# Neural-network predictions for possibly hypothetical materials

When BL ThTe3 is calculated with ML-r2SCAN+rVV10 (remark: this method failed a lab check), the work of separation W_sep is 0.294 J m⁻².
We ran ML-r2SCAN+rVV10 on bilayer VS2Br2 (remark: this method failed a lab check) and found that its work of separation W_sep is 0.220 J m⁻².